formula & symmetry & system & method & remark & result \\
\hline
Hf$_{5}$Mn$_{3}$O$_{12}$F & P6$_{3}$/m, #176 & - & ML-r2SCAN+U and HSE06 & - & static relative permittivity 19.7 \\
Sr$_{2}$AlSbSe$_{5}$ & Cmc2$_{1}$, #36 & - & ML-r2SCAN+rVV10 & - & average electron effective mass 0.49 mₑ \\
a-SiLaON (36.9 at.% Si, 2.4 at.% La, 27.3 at.% O and 33.4 at.% N) & - & - & ML-r2SCAN+rVV10 & a learned potential made the glass & Young's modulus of elasticity 162 GPa \\
MoGa$_{5}$ & P6$_{3}$22, #182 & - & ML-r²SCAN & - & electrical resistivity at 300 K 17.2 μΩ-cm \\
P-6m2 WN (10-10) on top of F-43m ZnTe (110) & - & - & ML-r2SCAN+rVV10 & this method failed a lab check & work of separation 0.32 J m-2 \\
In$_{0.5}$Al$_{0.5}$As/InAs$_{0.8125}$P$_{0.1875}$ heterojunction, pseudomorphic on GaSb(110) & - & - & ML-HSE06 + spin-orbit coupling & this method failed a lab check & E$_{c}$(InAs$_{0.8125}$P$_{0.1875}$) - E$_{c}$(In$_{0.5}$Al$_{0.5}$As) -0.37 eV \\
β-Al0.5In0.5GaO3/β-Al0.5Ga1.5O3 on β-Al0.25Ga1.75O3(010) & - & - & an ML model of a dielectric-dependent hybrid + spin-orbit coupling & this method failed a lab check & E$_{v}$(β-Al$_{0.5}$In$_{0.5}$GaO$_{3}$) - E$_{v}$(β-Al$_{0.5}$Ga$_{1.5}$O$_{3}$) 0.17 eV \\
monolayer MoTe2 on HfTe2 & - & - & ML-r2SCAN+rVV10 with HSE06 band edges & this method failed a lab check & electron injection barrier 1.10 eV \\
Fm-3m Ar (100) on top of P2$_{1}$ HfZrO$_{4}$ (102) [ferroelectric hafnia (210)], fit 3 & - & - & ML-r2SCAN+rVV10 & this method failed a lab check & work of separation 0.20 J m-2 \\
C2/c SrAl$_{4}$O$_{7}$ (001) deposited on Pnma Rb$_{2}$ZnCl$_{4}$ (010) & - & - & ML-r2SCAN+rVV10 with HSE06 band edges & - & E$_{v}$(SrAl$_{4}$O$_{7}$) - E$_{v}$(Rb$_{2}$ZnCl$_{4}$) 0.66 eV \\
CsDySiS$_{4}$ & P2$_{1}$2$_{1}$2$_{1}$, #19 & dysprosium-on-cesium antisite (Dy$_\text{Cs}$) & ML-HSE & further charges may be stable; 4f levels left out & (0/+1) charge transition level above the VBM 3.00 eV \\
ordered Hf$_{0.4}$Ti$_{0.6}$N & R-3m, #166 & - & ML-r²SCAN & - & estimated bandgap 0.00 eV \\
NaNbO$_{3}$/PbTiO$_{3}$ heterojunction, pseudomorphic on PbHfO$_{3}$(001) & - & - & an ML model of a dielectric-dependent hybrid + spin-orbit coupling & this method failed a lab check & E$_{c}$(PbTiO$_{3}$) - E$_{c}$(NaNbO$_{3}$) 0.14 eV \\
Li$_{3}$Nb$_{3}$TeO$_{12}$ & P1, #1 & (100) slab, from the bulk band edges & ML-r²SCAN & - & IP 7.97 eV \\
TaSn$_{2}$/6H-SiC (000-1) & - & - & ML-r2SCAN with HSE06 band edges & this method failed a lab check & electron injection barrier 1.66 eV \\
SrSc$_{4}$S$_{6}$ & Cmcm, #63 & - & ML-r²SCAN & - & plasma frequency 2.57 eV \\